crystal  space group  system  functional  surface energy [J/m2]
OsNiO4(21-1) surface  No. 14  -  ML-r²SCAN  1.20
Ba15MgO4F24  Cm  (24-1) surface  ML-r²SCAN  0.38
Zn3CdMg2Ca3Sb6(102) surface  No. 10  -  ML-r²SCAN  0.43
Sn7Au8LaSe16(211) surface  No. 1  -  ML-r²SCAN  0.21
Nd2LiTe8Se2(001) surface  No. 115  -  ML-r²SCAN  0.15
Ir3RhSi2(101) surface  No. 109  -  ML-r²SCAN  2.26
Zn3La7N2(221) surface  No. 65  -  ML-r²SCAN+rVV10  0.98
Ga2Zr6La8C5N5(10-14) surface  No. 166  -  ML-r²SCAN  1.14
Zn2CuAsSe2(100) surface  No. 119  -  ML-r²SCAN  0.45
ordered MgHf0.25Ti0.75O3(201) surface  No. 65  -  ML-r²SCAN+rVV10  1.43
Mg4Te3O(100) surface  No. 215  -  ML-r²SCAN+rVV10  0.56
ordered HgTe0.8Se0.2(102) surface  No. 82  -  ML-r²SCAN  0.16